ML-r2SCAN predicts that Mg3Au3Zn2Ga (space group P-62m) has a CIE 1976 lightness of 90.
ML-r2SCAN+rVV10 gives Tb6NiGeI10Br4 (space group P-3m1) a conduction-band density-of-states effective mass of 2.4 mₑ.